These calculated values have been blurred a little, so none is exact

Formula; System; Theory; Result
polar orthorhombic HfO2; interstitial H immediately neighbouring the C_O substitutional defect; approximate HSE06; pair binding energy (C_O(-2) + H_i(-1) → C_O–H_i(-3)) 0.12 eV
zircon, ZrSiO4; F on O's site next to P on Si's site; approximate HSE06; neutral-state association energy 2.88 eV
bixbyite Y2O3; extra, interstitial H atom paired with a H atom at an interstitial site; approximate HSE06; binding energy (positive if they attract) (H_i(+1) + H_i(+1) → H_i–H_i(+2)) 0.05 eV
Hf0.5Zr0.5O2 in hafnia's polar orthorhombic form, with Hf and Zr in alternate (001) planes; C on O's site next to interstitial H; approximate HSE06; binding energy (positive if they attract) (C_O(+2) + H_i(+1) → C_O–H_i(+3)) 0.76 eV